Surrogate-model predictions

At the estimated r2SCAN meta-GGA level, Zn_i migration in 3C-SiC (#216) (q=0) shows a migration barrier of 1.48 eV.